Estimated by a model fitted to DFT

| Compound | Symmetry | System | Theory | Remark | Result |
|---|---|---|---|---|---|
| zinc-blende GaAs | - | nearest-neighbour configuration of C substituting for As and a single Fe atom replacing Ga | ML-HSE06 | shallow levels aren't counted | -1/-2 ionization level above the VBM 0.93 eV |
| wurtzite AlN | - | Fe substituting for Al paired with Zn on the Al site | surrogate HSE06 | shallow levels aren't counted | transition level above valence band (-1/-2) 3.99 eV |
| α-Al2O3 | - | nearest-neighbour configuration of the Sb_Al substitutional defect and C on the O sublattice | estimated HSE06 | shallow levels aren't counted | E(+5/+4) − E_VBM 1 eV |
| wurtzite ZnO | - | Na at a site normally held by Zn in the first coordination shell of Be on the Zn sublattice | ML-estimated HSE06 | shallow levels aren't counted | thermodynamic 0/-1 level above the valence band 0.81 eV |
| tetragonal SrTiO3 | I4/mcm | 1NN complex of substitutional Mn on the Ti site with a single Sr vacancy | ML-HSE06 | shallow levels aren't counted | ε(-2/-3) − E_V 1.73 eV |
| m-ZrO2 | - | nearest-neighbour configuration of the Ti_Zr substitutional defect and Co at an interstitial site | estimated HSE06 | shallow levels aren't counted | transition level above valence band (-1/-2) 4.95 eV |
| 4H-silicon carbide | - | complex formed by an interstitial vanadium atom and an interstitial F atom | estimated HSE | shallow levels aren't counted | transition level above valence band (0/-1) 2.76 eV |
| monoclinic HfO2 | P21/c | complex of barium at a hafnium site and an extra, interstitial oxygen atom | estimated HSE06 | shallow levels aren't counted | (0/-2) level measured from the valence band maximum 1.88 eV |
| silicon | - | nearest-neighbor pair of an extra, interstitial Fe atom and a Cr_i interstitial | ML-HSE06 | shallow levels aren't counted | +1/0 charge-state transition energy above the VBM 1.03 eV |
| α-quartz SiO2 | - | Sb_Si substitution beside an Al_Si substitution | ML-estimated HSE06 | shallow levels aren't counted | position of the +1/0 level above the VBM 0.49 eV |
| zinc-blende GaP | F-43m | S at a site normally held by P next to interstitial Cr | surrogate HSE06 | shallow levels aren't counted | energy of the +2/+1 transition above the valence band top 0.77 eV |
| C-type Sc2O3 | - | Zn on Sc's site next to interstitial Li | ML-estimated HSE06 | shallow levels aren't counted | ε(+2/+1) referenced to the valence band edge 0.43 eV |
| rutile SnO2 | - | C_O substitution next to niobium replacing a tin atom | surrogate HSE06 | shallow levels aren't counted | transition level above valence band (+3/0) 2.16 eV |
| rhombohedral LaAlO3 | - | one B atom in place of a host La atom as a nearest neighbour of the Ta_Al substitutional defect | estimated HSE06 | shallow levels aren't counted | transition level for -3/-4 relative to the VBM 5.2 eV |
| anatase TiO2 | - | nearest-neighbour configuration of N on the O sublattice and Li substituting for Ti | estimated HSE06 | shallow levels aren't counted | ε(+4/+2) − E_V 1.86 eV |
| diamond-cubic Ge | Fd-3m | nearest-neighbour configuration of Fe at an interstitial site and Ga on the Ge sublattice | ML-predicted HSE06 | shallow levels aren't counted | location of ε(+1/0) above the valence band edge 0.06 eV |